Surrogate-model predictions

Formula  Space group  System  Functional  Remark  Result
zinc-blende AlAs  -  first-neighbour pair formed by Sn substituting for Al and substitutional Ti on the Al site  surrogate HSE06  shallow levels aren't counted  CBM-referenced depth of ε(+1/0) 0.47 eV
ZnTe  F-43m  Sr_Zn-Fe_i complex  surrogate HSE06  -  binding energy (positive if they attract) (Fermi level at mid-gap) 0.14 eV
4H-SiC  -  Fe_i defect and one Te atom in place of a host C atom side by side  surrogate HSE06  -  association energy for Te_C(+2) + Fe_i(+1) → Te_C–Fe_i(+3) -0.99 eV
tetragonal SrTiO3  I4/mcm  Zn_Sr substitutional defect immediately neighbouring a single Sr vacancy  ML-estimated HSE06  shallow levels aren't counted  transition level above valence band (0/-2) 0.69 eV
monoclinic ZrO2  -  Cu_i defect next to Mg on the Zr sublattice  ML-HSE06  -  binding energy of the +2 complex 0.62 eV
BAs  F-43m  Zr migration by the interstitial mechanism, zinc-blende, charge +2  surrogate r2SCAN  -  rate-limiting migration barrier 2.52 eV
Si2N2O  Cmc21  Co interstitial, q = -1, orthorhombic  ML-predicted r2SCAN  -  hopping barrier for long-range diffusion 0.53 eV
zinc-blende GaAs  -  Mg on Ga's site next to Ta on Ga's site  ML-HSE06  shallow levels aren't counted  transition level above valence band (0/-1) 1.22 eV
alpha-quartz SiO$_2$  P3$_2$21  complex formed by an interstitial vanadium atom and an interstitial F atom  surrogate DFT-HSE06  shallow levels aren't counted  transition level above valence band (0/-1) 6.72 eV
hexagonal La2O3  P-3m1  Sr_La-C_i pair  surrogate HSE06  shallow levels aren't counted  +1/-1 ionization level above the VBM 3.16 eV
monoclinic HfO2  -  nearest-neighbor pair of interstitial N and substitutional Lu on the Hf sublattice  ML-HSE06  shallow levels aren't counted  position of the +2/+1 level above the VBM 1.25 eV
ZnSe  F-43m  S migration by the interstitial mechanism, zinc-blende, charge +2  ML-HSE06  -  migration barrier 0.95 eV